ML estimates for real and hypothetical materials (not simulated directly):

Task: estimate the ML-r2SCAN meta-GGA result for amorphous Ni₅₅Pt₂₉Ca₁₆ (remark: a learned potential made the glass).
Answer: formation energy -0.15 eV/atom

Q: What does ML-r2SCAN+rVV10 give for a Rh (001) coating on MoB₂ (101̄4) (remark: this method failed a lab check)?
A: The work of separation is 4.72 J/m².

Q: What does ML-r2SCAN+rVV10 give for NbCs₁₀As₁₄O₄I₂ [P1]?
A: The energy of formation is -1.04 eV per atom.

Q: What does ML-r2SCAN meta-GGA give for Lu2Co2O7 [Fd-3m] (remark: without LO-TO splitting)?
A: The top optical phonon is 683 cm⁻¹.

Q: What does ML-r2SCAN meta-GGA give for InTiRh₃FeMn₂ [Pmn2₁]?
A: The shear modulus is 65 GPa.

Q: What does an ML model of the study of a defect (r2SCAN, against HSE06's band edges, with one trapped carrier's self-interaction removed) give for interstitial Na in AcOF [P4/nmm] (remark: further charges may be stable)?
A: The defect's formation energy in mid-gap, under the growth that favours it is 0.58 eV.

Q: What does ML-HSE06 hybrid DFT give for CdRbSbBr₆ [P312]?
A: The estimated band gap is 3.64 eV.

Task: estimate the ML-r2SCAN meta-GGA result for the Ge (100)–PdGa₅ interface.
Answer: interface energy 0.54 J/m²

Task: estimate the ML-HSE06, on the structure from PBE0 result for SnB4O7 [P-1].
Answer: electronic permittivity in HSE06 3.02

Task: estimate the ML-RPBE result for the (010) surface of Zr6Ge5 [Ibam].
Answer: adsorption energy of OH by RPBE -1.88 eV

Task: estimate the ML-HSE06 hybrid DFT result for BeMg₂Te₃ [Cmc2₁].
Answer: electronic permittivity 5.62

Task: estimate the ML-r2SCAN meta-GGA result for Ca₂Tm [P6₃/mmc].
Answer: bulk modulus 23.5 GPa

Q: What does ML-r2SCAN+rVV10 give for amorphous 62SnO₂-19BaO-12ZrO₂-7SiO₂ (mol%) (remark: a learned potential made the glass)?
A: The Young's modulus is 92 GPa.

Task: estimate the ML-r2SCAN+rVV10 with HSE06 band edges result for PtGeSe (010) grown on PbI₂ (0001) [4H polytype].
Answer: valence offset (film less substrate) 0.93 eV

Q: What does ML-HSE06 hybrid DFT give for F incorporated on the Cu sublattice (FCu) in Cu₂K₄Te₂S [P1̄] (remark: further charges may be stable)?
A: The transition level above valence band (+1/0) is 0.27 eV.

Task: estimate the ML-revTPSS result for Ag₄TiN₃ [P6̄m2].
Answer: estimated band gap 0.00 eV